## CsPuNbO₆ (space group Imma, orthorhombic), (011) surface plane
ML-r²SCAN+rVV10 results
valence band maximum below the vacuum level: 4.89 eV

## LaBiSc₂O₆ (space group Cmc2₁, orthorhombic), (010) surface plane
ML-r2SCAN results
valence band maximum below the vacuum level: 5.84 eV

## Sm₃NiAlO₇ (space group P6₃, hexagonal), (11-20) surface plane
ML-r2SCAN results
remark: 4f levels left out
valence band maximum below the vacuum level: 3.94 eV

## Sr₃ZrSe₅ (space group P2₁/c, monoclinic), (001) surface plane
ML-r²SCAN+rVV10 results
valence band maximum below the vacuum level: 4.72 eV

## GdSc₃O₆ (space group Ibca, orthorhombic), (101) surface plane
ML-r2SCAN results
valence band maximum below the vacuum level: 5.63 eV

## GeSe₃S (space group P1, triclinic), (101) surface plane
ML-r2SCAN results
valence band maximum below the vacuum level: 5.74 eV

## K2MoO4 (space group C2/m), (112) surface
ML-r2SCAN results
valence band maximum below the vacuum level: 6.62 eV

## Al2In4Ge3Te12 (space group P4/mmm), (201) surface
ML-r²SCAN+rVV10 results
valence band maximum below the vacuum level: 5.09 eV